Surrogate-model predictions

Q: What does ML-predicted r2SCAN give for substitutional Ru on the Si sublattice diffusing with a Si vacancy carrying total charge +4 in 3C-SiC?
A: The migration barrier is 5.77 eV.